Estimated by a model fitted to DFT

Q: What does ML-r2SCAN+rVV10 give for P42/mnm CrO2(100) on Pnma GaO2H(100) (remark: this method failed a lab check: work of separation)?
A: The work of separation is 1.68 J/m².

Task: estimate the ML-r2SCAN+rVV10 result for Cmcm YGe(010) on R-3c GaF3(10-14) (remark: this method failed a lab check: work of separation).
Answer: work of separation 2.42 J/m²

Task: estimate the ML-r2SCAN+rVV10 result for the interface between Pd (001) and GaN (10−10) (remark: this method failed its lab check).
Answer: work of separation 2.6 J/m²

Q: What does ML-r2SCAN+rVV10 give for the interface between Rh (111) and LaAlO$_3$ (11−20) (remark: this method failed a lab check: a work of adhesion's change between two substrates)?
A: The work of separation is 1.47 J/m².

Task: estimate the ML-r2SCAN+rVV10 result for Ag$_2$GeS$_3$ (110) [Cmc2$_1$]/MoTe$_2$ (0001) [P6$_3$/mmc].
Answer: work of separation 0.3 J/m²

Q: What does ML-r2SCAN+rVV10 give for SrMg$_2$Bi$_2$ (0001) [P-3m1]/BeO (0001)A [P6$_3$mc]?
A: The work of separation is 1.52 J/m².

Q: What does ML-r2SCAN+rVV10 give for Cr (110) [Im-3m]/NbAu$_2$ (10-10) [P6/mmm]?
A: The work of separation is 4.27 J/m².

Q: What does ML-r2SCAN+rVV10 give for TaB$_2$ (0001) [P6/mmm]/YPt$_2$ (100) [Fd-3m]?
A: The work of separation is 4.34 J/m².

Q: What does ML-r2SCAN+rVV10 give for SrGa$_4$ (101) [I4/mmm]/Zr$_2$InN (0001) [P6$_3$/mmc]?
A: The work of separation is 3.16 J/m².

Task: estimate the ML-r2SCAN+rVV10 result for Sr$_2$Ta$_2$O$_7$ (010) [Cmcm]/RbGeI$_3$ (100) [Pm-3m].
Answer: work of separation 0.34 J/m²

Q: What does ML-r2SCAN+rVV10 give for the interface between Tl (0001) and PbWO$_4$ (101) (remark: this method failed a lab check: a work of adhesion's change between two substrates)?
A: The work of separation is 0.45 J/m².

Task: estimate the ML-r2SCAN+rVV10 result for PdGa (100) [P2$_1$3]/LuMg (100) [Pm-3m].
Answer: work of separation 3.02 J/m²

Q: What does ML-r2SCAN+rVV10 give for LaPb$_3$ (110) [Pm-3m]/InP (110) [F-43m] (remark: this method failed a lab check: work of separation)?
A: The work of separation is 1.1 J/m².

Q: What does ML-r2SCAN+rVV10 give for MnAs (10-10) [P6$_3$/mmc]/NbGa$_3$ (001) [I4/mmm]?
A: The work of separation is 2.05 J/m².

Task: estimate the ML-r2SCAN+rVV10 result for AlInAs$_2$ (100) [P-4m2] [zincblende (110)]/Sr$_2$In$_2$O$_5$ (100) [Ima2].
Answer: work of separation 2.65 J/m²

Task: estimate the ML-r2SCAN+rVV10 result for Ru$_7$B$_3$ (0001) [P6$_3$mc]/TlSbTe$_2$ (0001) [R-3m] (remark: this method failed a lab check: work of separation).
Answer: work of separation 1.91 J/m²

Task: estimate the ML-r2SCAN+rVV10 result for Fm-3m ZrC(100) on F-43m ZnTe(100) (remark: this method failed a lab check: work of separation).
Answer: work of separation 0.86 J/m²

Q: What does ML-r2SCAN+rVV10 give for TiAl$_3$ (001) [I4/mmm]/Si$_3$N$_4$ (10-10) [P6$_3$/m] (remark: this method failed a lab check: work of separation)?
A: The work of separation is 2.81 J/m².

Q: What does ML-r2SCAN+rVV10 give for P21/c MoO2(100) on P21 Te2O5(10-1) (remark: this method failed a lab check: work of separation)?
A: The work of separation is 2.58 J/m².

Q: What does ML-r2SCAN+rVV10 give for NbSb$_2$ (20-1) [C2/m]/GeSb$_2$Te$_4$ (0001) [R-3m] (remark: this method failed a lab check: work of separation)?
A: The work of separation is 0.38 J/m².

Task: estimate the ML-r2SCAN+rVV10 result for Sr$_2$GeSe$_4$ (010) [Ama2]/Sr$_3$SiO (100) [Pnma].
Answer: work of separation 1.52 J/m²

Q: What does ML-r2SCAN+rVV10 give for NbO (100) [Pm-3m]/Pt$_2$Si (112) [I4/mmm]?
A: The work of separation is 3.63 J/m².

Q: What does ML-r2SCAN+rVV10 give for TiW (110) [Fd-3m] [bcc (110)]/Ru$_5$Si$_3$ (110) [Pbam]?
A: The work of separation is 5.13 J/m².

Q: What does ML-r2SCAN+rVV10 give for the interface between Sb (0001) and N-terminated tungsten carbide-structured TaN (10−12) (remark: this method has passed no lab check, and failed one on pairs that react)?
A: The work of separation is 0.53 J/m².

Q: What does ML-r2SCAN+rVV10 give for Ni$_3$Sn$_4$ (001) [C2/m]/CaCd$_2$As$_2$ (0001) [P-3m1] (remark: this method failed a lab check: work of separation)?
A: The work of separation is 1 J/m².

Task: estimate the ML-r2SCAN+rVV10 result for I4/mmm Gd2BiO2(001) on Pm-3m TmAu(110).
Answer: work of separation 2.18 J/m²

Q: What does ML-r2SCAN+rVV10 give for CaS (100) [Fm-3m]/PbSe (100) [Fm-3m]?
A: The work of separation is 0.38 J/m².

Task: estimate the ML-r2SCAN+rVV10 result for trigonal BaSb2O6(10-12) deposited on tetragonal Cu2ZnGeS4(001).
Answer: work of separation 0.87 J/m²

Task: estimate the ML-r2SCAN+rVV10 result for PtTe (0001) [R-3m]/TmN (100) [Fm-3m] (remark: this method failed a lab check: work of separation).
Answer: work of separation 0.82 J/m²

Task: estimate the ML-r2SCAN+rVV10 result for YH$_2$ (110) [Fm-3m]/Ca$_2$Al$_2$O$_5$ (010) [Ima2] (remark: this method failed a lab check: work of separation).
Answer: work of separation 1.67 J/m²

Task: estimate the ML-r2SCAN+rVV10 result for YPO$_4$ (100) [I4$_1$/amd]/KAuO$_2$ (001) [Pmmm].
Answer: work of separation 0.32 J/m²

Q: What does ML-r2SCAN+rVV10 give for VP (10-10) [P6$_3$/mmc]/HoRh (110) [Pm-3m]?
A: The work of separation is 2.9 J/m².